At the ML-HSE06 on a learned potential's paths level, Ge vacancy hopping in Tl<sub>4</sub>Ge<sub>3</sub>Se<sub>6</sub>O<sub>21</sub> (space group Imm2) (ion charge: 1, path: the easiest) shows a migration energy of 1.98 eV.

According to ML-r2SCAN on a learned potential's paths, Zn migration by the vacancy mechanism in ZnGa2O4 (space group Fd-3m) (charge: 2, path: the easiest) has a migration energy of 0.62 eV.

According to ML-r2SCAN on a learned potential's paths, N vacancy hopping in chromium rhenium tungsten nitride (Cr<sub>2</sub>Re<sub>2</sub>W<sub>11</sub>N<sub>22</sub>) (space group P6<sub>3</sub>/mmc) (path: the easiest) has a migration energy of 2.91 eV.

According to ML-HSE06 on a learned potential's paths, O migration by the vacancy mechanism in Y2Mn2O7 (space group Fd-3m) (charge: -2, path: the easiest) has a migration energy of 0.85 eV.